Estimates, from a fitted model

For each compound: ML-estimated atomic volume [Å³]; ML-estimated Debye temperature [K]; ML-estimated melting point [K]
Cs3Mn2Cl9 is 29.4, 149, 738
Nb6As9Se4S10O20F65 is 15.88, 198, 408
CdH12C4N2Cl4O4 is 11.63, 259, 447
Ca2Pd(OF)2 is 13.30, 449, 1629
RbC0.8Te0.2SO3F3 is 16.34, 187, 456
SbH10S2I4NO2 (P2_1/c, No. 14) is 18.12, 155, 470
HfNa4S4 is 23.9, 251, 1201
Na4Mn2Au2O7F6 is 13.25, 285, 800